A fitted model's guesses for possibly hypothetical materials

Calculations on a-Si0.8Zr0.13Al0.07O1.96 with ML-r²SCAN with HSE06's shift (remark: a learned potential made the glass; this method failed a lab check) yield a predicted E_Tauc of 6.04 eV.